Estimated by a model fitted to DFT

Within ML-predicted HSE06, the Sn_B–Cl_N complex in h-boron nitride (#194) is found to have an E_bind (Fermi energy at the valence band edge, energy cost of separating the pair) of -1.48 eV.